Estimated by a model fitted to DFT

According to ML-r²SCAN+rVV10, Pm3̄m Cu₃Au (100) with an Im3̄m Cs (100) overlayer has a work of separation of 1.1 J m-2.
According to ML-r²SCAN+rVV10, Fm-3m Au(100) on Fm-3m InTe(111) has a work of separation of 1.69 J m-2.
At the ML-r²SCAN+rVV10 level, P4₂/mnm ZnF₂ (100) with a Fm3̄m NiSi₂ (111) overlayer (remark: this method failed a lab check: work of separation) shows a work of separation of 0.92 J m-2.
At the ML-r²SCAN+rVV10 level, P42/mnm MoO2(100) on Cmcm YSi(111) shows a work of separation of 2.14 J m-2.
At the ML-r²SCAN+rVV10 level, Cu(001) on WSi2(110) (molybdenum disilicide structure) (remark: this method has passed no lab check, and failed one on pairs that react) shows a work of separation of 3.44 J m-2.
At the ML-r²SCAN+rVV10 level, Pm3̄m ZrIr₃ (111) with a R3̄m Sb (0001) overlayer shows a work of separation of 2.06 J m-2.
According to ML-r²SCAN+rVV10, C2/m HgCdO₂ (111̄) with a P6̄m2 WC (112̄0) overlayer (remark: this method failed a lab check: work of separation) has a work of separation of 2.97 J m-2.
According to ML-r²SCAN+rVV10, Fm-3m TmN(100) on C2/c Ta2O5(110) has a work of separation of 1.28 J m-2.
According to ML-r²SCAN+rVV10, R-3m RbNdS2(0001) on P-3m1 SrZn2P2(0001) has a work of separation of 0.33 J m-2.
According to ML-r²SCAN+rVV10, I4/mmm Sr₂TiO₄ (001) with an I4/mmm TiH₂ (101) overlayer (remark: this method failed a lab check: work of separation) has a work of separation of 0.9 J m-2.
At the ML-r²SCAN+rVV10 level, I4̄2d ZnSnAs₂ (110) with a Fm3̄m CaS (100) overlayer shows a work of separation of 0.55 J m-2.
At the ML-r²SCAN+rVV10 level, P63/mmc Er(0001) on Pbcn Mo2C(111) shows a work of separation of 3.84 J m-2.